The following values are all machine-learning estimates of the named functional's results, rather than calculations or measurements. Some random noise has been added.

The value we adopt for the surrogate HSE06 binding energy (cost of moving the two defects far apart, all species neutral) of a pair of adjacent defects in SiGe, ordered as zinc blende (the real alloy is random) comprising an extra Au atom between lattice sites and La on the Si sublattice is about 2.31 eV.
With the surrogate HSE06 functional, the interstitial trapping energy for one vanadium atom in an interstitial position trapped by a complex of one vacancy and four Sb on adjoining lattice sites in germanium (remark: all defects neutral) works out to 1.6 eV.
For the nearest-neighbour pair of Re on the Si sublattice and a single Sn atom replacing Si in silicon, surrogate HSE06 gives the neutral complex binding energy as about 0.2 eV.
If you need the total vacancy-dopant binding energy for the vacancy-dopant cluster NSeV in Ge (remark: all defects neutral), surrogate HSE06 gives 3.9 eV.
The surrogate HSE06 number for the neutral-pair binding energy (positive when the pair is more stable than its separate neutral parts) of the nearest-neighbour pair of O at an interstitial site and the Co interstitial in SiGe is about 0.47 eV.
For reference, the surrogate HSE06 pairing energy (isolated neutral defects minus neutral pair, positive if bound) for the nearest-neighbour configuration of substitutional N and a single B atom replacing Ge in germanium is 0.4 eV.
Checked the surrogate HSE06 defect binding energy (pair and separate parts all uncharged, positive means bound) for a defect pair in SiGe, ordered as zinc blende (the real alloy is random) with one Li atom in place of a host Ge atom next to the Zr_i defect and got about 2.6 eV.
Result for an extra Fe atom between lattice sites and the H_Si substitutional defect in adjacent positions in the SiGe, ordered as zinc blende (the real alloy is random) lattice, surrogate HSE06 level, binding energy (drop in energy from two distant neutral defects to one neutral pair): 3.2 eV.
The predicted neutral-pair binding energy for Cr at a site normally held by Si adjacent to an interstitial S atom in SiGe, using surrogate HSE06, is 1.13 eV.
The surrogate HSE06 value of the pair binding strength (energy by which the neutral pair lies below its separate neutral constituents) for Be substituting for Ge next to the O interstitial in germanium is 1.84 eV.
Surrogate HSE06 predicts the binding energy (energy released when two neutral defects form a neutral pair) for Mg substituting for Ge immediately neighbouring interstitial B in SiGe, ordered as zinc blende (the real alloy is random) to be 4.45 eV.
With the surrogate HSE06 functional, the defect-pair binding energy for a defect pair in germanium with a single Nb atom replacing Ge next to substitutional Ru (remark: all defects neutral) works out to 2.0 eV.
The trapping energy (energy released when the neutral cluster binds one more neutral interstitial) for the B interstitial attached to a vacancy with two Ge on neighbouring lattice sites in silicon, according to surrogate HSE06, is 7.3 eV.
When a single Zn interstitial held at the dopant-decorated vacancy Al2V in Si is treated with surrogate HSE06, the neutral-interstitial binding energy is 3.0 eV.
When a single La atom replacing Ge next to Cu occupying one Si site in SiGe (F-43m) is treated with surrogate HSE06, the neutral-state binding energy is about 2.1 eV.
Surrogate HSE06 predicts the pair stabilization energy (energy saved by combining two neutral defects into a neutral complex) for a vacancy on the Ge sublattice and Au at a site normally held by Ge side by side in SiGe, ordered as zinc blende (the real alloy is random) to be about 1.42 eV.
Going by surrogate HSE06, the interstitial binding energy (relative to the existing neutral cluster and a distant neutral interstitial, positive if bound) for a single Ni interstitial added to the vacancy-centred Si4V cluster in Ge should be about 3.9 eV.
